Approximate values from a learned model for possibly hypothetical materials (not calculations).

Within ML-r²SCAN, hexagonal NdRu2B2 [No. 183] is found to have an elastic constant C33 of 278 GPa.
Within ML-r²SCAN, rhombohedral Sr2RhPt7As3 [No. 160] is found to have an elastic constant C33 of 226 GPa.
Within ML-r²SCAN, Ti5In2Ga [I4/mmm] is found to have an elastic constant C33 of 155 GPa.
orthorhombic BaAlCl5 [No. 19] was studied in ML-r2SCAN+U and HSE06, where its elastic constant C33 equals 36 GPa.
triclinic Gd2Si3O9 [No. 2] was studied in ML-r2SCAN+U, where its elastic constant C33 equals 205 GPa.
Within ML-r²SCAN, orthorhombic YCuIn5 [No. 38] is found to have an elastic constant C33 of 92 GPa.
Within ML-r2SCAN+rVV10, triclinic Si12H12Eu2Se16 [No. 2] is found to have an elastic constant C33 of 28 GPa.
monoclinic Co2Sn3As4O4F8 [No. 5] was studied in ML-r2SCAN+rVV10, where its elastic constant C33 equals 43 GPa.
orthorhombic Sr2ZnGeS5 [No. 36] was studied in ML-r²SCAN, where its elastic constant C33 equals 53 GPa.
Within ML-r²SCAN, orthorhombic V2TiGa3 [No. 38] is found to have an elastic constant C33 of 239 GPa.
orthorhombic Ce3Sc3Al5Ga2 [No. 21] was studied in ML-r²SCAN, where its elastic constant C33 equals 123 GPa.
orthorhombic U4OsS3 [No. 65] was studied in ML-r²SCAN, where its elastic constant C33 equals 167 GPa.
tetragonal La2MgRh2 [No. 107] was studied in ML-r²SCAN, where its elastic constant C33 equals 89 GPa.
tetragonal Cr5Cu3Ni8Pt4 [No. 123] was studied in ML-r²SCAN, where its elastic constant C33 equals 257 GPa.
Within ML-r²SCAN, orthorhombic Nb2Rh3Zn [No. 65] is found to have an elastic constant C33 of 301 GPa.
monoclinic GdTl3ZnTe2Se4 [No. 6] was studied in ML-r2SCAN+rVV10, where its elastic constant C33 equals 52 GPa.
monoclinic RhPt3Be4 [No. 6] was studied in ML-r²SCAN, where its elastic constant C33 equals 336 GPa.
monoclinic La6IrO3S2 [No. 12] was studied in ML-r2SCAN+rVV10, where its elastic constant C33 equals 140 GPa.
Within ML-r²SCAN, CaMoO4 [Cmce] is found to have an elastic constant C33 of 135 GPa.
orthorhombic CrLa5 [No. 65] was studied in ML-r²SCAN, where its elastic constant C33 equals 45 GPa.
CaLaCoSnO6 [P1] was studied in ML-r2SCAN+U, where its elastic constant C33 equals 280 GPa.
tetragonal CaBaIrIn2 [No. 119] was studied in ML-r²SCAN, where its elastic constant C33 equals 60 GPa.
tetragonal CuAgAuZn [No. 119] was studied in ML-r²SCAN, where its elastic constant C33 equals 137 GPa.
Within ML-r²SCAN, monoclinic Y3Ni2Pd4 [No. 12] is found to have an elastic constant C33 of 160 GPa.
Within ML-r2SCAN+rVV10 and r2SCAN, triclinic Ga3Bi2Se3S7 [No. 1] is found to have an elastic constant C33 of 43 GPa.
orthorhombic NbCuRhPt [No. 47] was studied in ML-r²SCAN, where its elastic constant C33 equals 332 GPa.
Within ML-r²SCAN, hexagonal Zr12TiIn3 [No. 182] is found to have an elastic constant C33 of 165 GPa.
Within ML-r²SCAN, CoAgSe2 [R-3m] is found to have an elastic constant C33 of 250 GPa.
Within ML-r2SCAN+U, monoclinic AlTaO4 [No. 12] is found to have an elastic constant C33 of 334 GPa.
Cs2K2Br2O [Cmce] was studied in ML-r2SCAN+rVV10, where its elastic constant C33 equals 29 GPa.
monoclinic PtSi2As2 [No. 14] was studied in ML-r²SCAN, where its elastic constant C33 equals 219 GPa.
Within ML-r2SCAN+rVV10, rhombohedral V4WO10 [No. 160] is found to have an elastic constant C33 of 199 GPa.